Within ML-r2SCAN with HSE06 band edges, the point defect Mg_Sc in K3ScCr2Se6 [C2/m, No. 12] (at the defect's most favorable μ limit) (remark: further charges may be stable) is found to have a formation energy with Fermi level in mid gap of -0.15 eV.